Rough figures, taken from calculations and perturbed at random

ferroelectric orthorhombic HfO2, V_Hf defect with Ti at a site normally held by Hf as its nearest neighbour; approximate HSE06 (remark: the host may rearrange around Ti_Hf–v_Hf(0); Ti_Hf–v_Hf can rearrange into a lower defect; v_Hf(0) can rearrange into a lower defect; the host may rearrange around v_Hf(0); v_Hf can rearrange into a lower defect); neutral complex dissociation energy 0.04 eV